Machine-learning estimates, not calculations

Pmc21 InGaN2(010) [wurtzite (10-10)] on I-42m Cu2ZnGeSe4(001) by surrogate r2SCAN+rVV10 → W_sep 1.21 J/m2
tetragonal HfO₂(101) grown on rhombohedral NiCl₂(0001) by surrogate r2SCAN+rVV10 → W_sep 0.35 J/m2
rhombohedral LiCoO₂(101̄4) grown on cubic PbTiO₃(100) by surrogate r2SCAN+rVV10 → W_sep 2.4 J/m2
cubic TiRe(110) grown on trigonal ZrS₂(0001) by surrogate r2SCAN+rVV10 (remark: this method failed a lab check: work of separation) → W_sep 2.45 J/m2